Learned estimates of DFT results for known or invented materials.

| crystal | space group | case | method | remark | result |
|---|---|---|---|---|---|
| Ga₀.₇₅In₀.₂₅As/Ge heterojunction grown on GaAs(110) | - | - | ML-HSE06 with spin–orbit coupling | this method failed a lab check | conduction band step from In₀.₂₅Ga₀.₇₅As to Ge 0.2 eV |
| TiSb6As9C2O36 | C2/c | (30-1) surface | ML-r2SCAN+rVV10 | - | surface energy 0.4 J m-2 |
| monoclinic Cs₃VCu₃Bi₃O₁₃ | P2₁/m, no. 11 | - | ML-HSE06 | - | electronic dielectric constant 4.2 |
| tetragonal MnCoGa₂ | I4̄m2, no. 119 | - | ML-r2SCAN | - | estimated band-gap energy 0.0 eV |
| cubic CeO₂(110) covered by cubic BaSnO₃(100) | - | - | ML-r2SCAN+rVV10 with HSE06 band edges | - | valence band step from CeO₂ to BaSnO₃ 0.1 eV |
| orthorhombic HfNbFe₁₂C₄ | Imma, no. 74 | - | ML-r2SCAN | - | formation energy 0.0 eV/atom |
| rhombohedral Bi(011̄2) contact on cubic CdS(110) | - | - | ML-r2SCAN+rVV10 with HSE06 band edges | this method failed a lab check | n-type Schottky barrier height 0.4 eV |
| Fm-3m Ag(111) on R-3m GaGeTe(0001) | - | - | ML-r2SCAN+rVV10 | this method failed a lab check | work of separation per unit area 0.6 J m-2 |
| hexagonal TaWC₂ | P6₃/mmc, no. 194 | - | ML-r2SCAN | - | resistivity ρ at 300 K 52 micro-ohm cm |
| orthorhombic Y₃HfPt₄PbNa₃ | I222, no. 23 | - | ML-r2SCAN | - | K0 73 GPa |
| Na2ZrO3 | C2/c | - | ML-r2SCAN | - | electronic dielectric constant 3.3 |
| tetragonal MgPtMoO₆ | P4₂nm, no. 102 | - | ML-r2SCAN | - | formation energy -1.8 eV/atom |
| Hf₃Rh on SiO₂ | - | - | ML-r2SCAN | a learned potential made the glass; this method failed a lab check | effective work function of the metal on the dielectric 3.7 eV |
| Cs10K2SiF16 | P-1 | - | ML-r2SCAN | - | total (electronic + ionic) dielectric constant 8 |
| tetragonal ZnGe₂P₂ | P4̄, no. 81 | - | ML-r2SCAN+rVV10 | without LO-TO splitting | highest optical phonon frequency at Γ 392 cm⁻¹ |
| triclinic Cr₃Pd₆Pt₄Au | P1̄, no. 2 | - | ML-r2SCAN | - | estimated band-gap energy 0.0 eV |
| tetragonal CuInS₂(110) covered by orthorhombic Mg₂SiO₄(010), fit 2 | - | - | ML-r2SCAN+rVV10 with HSE06 band edges | - | valence band step from CuInS₂ to Mg₂SiO₄ -2.9 eV |
| Co2ZrAl | Fm-3m | - | ML-r2SCAN | - | resistivity ρ at 300 K 12 micro-ohm cm |
| Ho2Ir6Ti | R-3m | - | ML-r2SCAN | - | resistivity ρ at 300 K 78 micro-ohm cm |
| La2NbO4 | Pc | Nb and La on each other's sites, charge: 0 | ML-r2SCAN | - | energy required to interchange two atoms on nearby lattice sites 4.3 eV |
| tetragonal Ta₂Ir₃Zn₂ | I4/mmm, no. 139 | - | ML-r2SCAN | - | formation energy -0.5 eV/atom |
| MoO₂I₂ (2L) | - | - | ML-r2SCAN+rVV10 | this method failed a lab check | separation energy per unit area 0.26 J m-2 |
| BiScO₃/AgTaO₃ heterojunction grown on K₀.₅Ag₀.₅TaO₃(001) | - | - | an ML model of a dielectric-dependent hybrid with spin–orbit coupling | this method failed a lab check | conduction band step from BiScO₃ to AgTaO₃ -0.5 eV |
| cubic Al₃CZr | Pm3̄m, no. 221 | - | ML-r2SCAN, quasi-harmonic to first order | - | mean linear thermal expansion coefficient at 300 K from r2SCAN 10 ppm/°C |
| triclinic La₄Sc₆B₂₀O₄₅ | P1̄, no. 2 | absolute temperature 300 K | ML-r2SCAN | - | κL (isotopically pure) 4 W/(m K) |
| trigonal NaNpSbO₆ | P312, no. 149 | (21̄1̄2) surface plane | ML-r2SCAN | - | ionisation energy 6.4 eV |
| Cu2CdSiS4 | Pmn21 | Li on Cd's site | ML-HSE06 | further charges may be stable | (0/-1) charge transition level above the VBM 0.1 eV |
| monoclinic Ir₂O₂F₃ | C2/c, no. 15 | - | ML-r2SCAN | - | formation energy -1.2 eV/atom |
| SrB2O4 | Pccn | - | ML-r2SCAN | - | electronic dielectric constant 2.7 |
| monoclinic Ag₂BeSiS₄ | Pc, no. 7 | (123̄) surface plane | ML-r2SCAN+rVV10 | - | surface energy 0.5 J m-2 |
| NaSr4SCl7O4 | P-1 | - | ML-r2SCANh | without LO-TO splitting | highest optical phonon frequency at Γ 1145 cm⁻¹ |
| Mg(0001)–ML PdSe₂ interface | - | - | ML-r2SCAN+rVV10 with HSE06 band edges | this method failed a lab check | n-type Schottky barrier height 0.9 eV |